Estimated by a model fitted to DFT

ML-predicted r2SCAN+rVV10 run on Pa(101) [I4/mmm]/AgTaF6(001) [P42/mcm] interface (remark: this method failed a lab check: work of separation) finished: separation work = 1.79 J/m²
ML-predicted r2SCAN+rVV10 run on CuSe2(101) [Pnnm]/Cu2CdGeTe4(001) [I-42m] interface (remark: this method failed a lab check: work of separation) finished: separation work = 0.57 J/m²
ML-predicted r2SCAN+rVV10 run on P21/m TaSe3(10-1) on Fm-3m ZrO2(111) (remark: this method failed a lab check: work of separation) finished: separation work = 0.26 J/m²
ML-predicted r2SCAN+rVV10 run on AlSb(110) [F-43m]/K2O(110) [Fm-3m] interface finished: separation work = 1.71 J/m²
ML-predicted r2SCAN+rVV10 run on Fd-3m ZrMo2(110) on Cc Ga2Se3(010) (remark: this method failed a lab check: work of separation) finished: separation work = 2.69 J/m²
ML-predicted r2SCAN+rVV10 run on R-3m RbPrSe2(0001) on Pmn21 Cu2HgSiS4(010) finished: separation work = 0.33 J/m²
ML-predicted r2SCAN+rVV10 run on Pd2Si(0001) [P-62m]/CrSb(0001) [P63/mmc] interface finished: separation work = 2.44 J/m²
ML-predicted r2SCAN+rVV10 run on TcP3(100) [Pnma]/CuGaS2(103) [I-42d] interface finished: separation work = 1.17 J/m²
ML-predicted r2SCAN+rVV10 run on ZnSe(110) [F-43m]/Ba3MgNb2O9(0001) [P-3m1] interface finished: separation work = 0.52 J/m²
ML-predicted r2SCAN+rVV10 run on Be(0001) [P63/mmc]/Pt3Ge(101) [I4/mcm] interface finished: separation work = 3.47 J/m²
ML-predicted r2SCAN+rVV10 run on Co2Si(001) [Pnma]/Hf2S(0001) [P63/mmc] interface finished: separation work = 4.45 J/m²
ML-predicted r2SCAN+rVV10 run on NbP(101) [I41md]/Be(0001) [P63/mmc] interface finished: separation work = 2.8 J/m²
ML-predicted r2SCAN+rVV10 run on PtIn2(110) [Fm-3m]/RbCaF3(100) [Pm-3m] interface (remark: this method failed a lab check: work of separation) finished: separation work = 0.53 J/m²
ML-predicted r2SCAN+rVV10 run on BaSiF6(11-20) [R-3m]/InSe(0001) [P63/mmc] interface finished: separation work = 0.2 J/m²
ML-predicted r2SCAN+rVV10 run on Pnma SrRuO3(010) on Pm-3m Fe4N(110) finished: separation work = 4.18 J/m²
ML-predicted r2SCAN+rVV10 run on Ba3MgNb2O9(10-12) [P-3m1]/BaSnO3(100) [Pm-3m] interface finished: separation work = 1.47 J/m²